Machine-learning estimates, not calculations

Compound  Method  Remark  Work of separation W_sep [J/m^2]
F-43m GaP(110) on R-3m NaTmS2(10-14)  ML-estimated r2SCAN+rVV10  -  0.7
Pm-3m ScPt3(100) on Pm-3m Ni3Ge(100)  ML-estimated r2SCAN+rVV10  -  4.4
fcc Ag(110) grown on tetragonal CuAl2(101)  ML-estimated r2SCAN+rVV10  -  2
hexagonal Ti2AlC(0001) grown on hexagonal CrSb(0001)  ML-estimated r2SCAN+rVV10  -  3.1
Fm-3m Cu(110) on Fd-3m La2Zr2O7(110)  ML-estimated r2SCAN+rVV10  this method failed a lab check: work of separation  0.9
tetragonal Fe2B(001) grown on rhombohedral Ga2O3(01-12)  ML-estimated r2SCAN+rVV10  this method failed a lab check: work of separation  2.4
cubic ZnSe(100) grown on tetragonal Ba2ZnN2(001)  ML-estimated r2SCAN+rVV10  -  1.4
cubic TmAu(111) grown on rhombohedral MgTiO3(0001)  ML-estimated r2SCAN+rVV10  this method failed a lab check: work of separation  2.2
hexagonal Dy(0001) grown on fluorite-type PrH2(110)  ML-estimated r2SCAN+rVV10  -  1.9
Pm-3n Nb3Te(110) on I-4 Cu2ZnSnS4(100)  ML-estimated r2SCAN+rVV10  this method failed a lab check: work of separation  3.7
anti-PbCl2-type Cs2S(001) grown on cubic KCl(100)  ML-estimated r2SCAN+rVV10  -  0.2
monoclinic NbSe3(001) grown on tetragonal ZrS(001)  ML-estimated r2SCAN+rVV10  -  0.6
rock-salt TbTe(100) grown on cubic FeSi(100)  ML-estimated r2SCAN+rVV10  this method failed a lab check: work of separation  2.3
rhenium diboride-structured ReB2(11−20)–Ta(110) interface  ML-estimated r2SCAN+rVV10  this method has passed no lab check, and failed one on pairs that react  5.8
L12 ScRh3(100) grown on hexagonal Ti(0001)  ML-estimated r2SCAN+rVV10  -  6.3
L21 Co2FeAl(110) grown on Ruddlesden-Popper Ca3Ti2O7(100)  ML-estimated r2SCAN+rVV10  this method failed a lab check: work of separation  0.8